| Formula | Space group | Theory | Energy of the lowest-lying plasmon [eV] |
|---|---|---|---|
| YRh4Sn | F-43m | ML-DFT (r2SCAN) | 11.8 |
| Sr2PdZr3Sb4 | P-4m2 | ML-r2SCAN+rVV10 | 14.4 |
| Hf4Os2In5 | P2/m | ML-DFT (r2SCAN) | 14.4 |
| MgIn6Sc8 | R-3 | ML-DFT (r2SCAN) | 12.8 |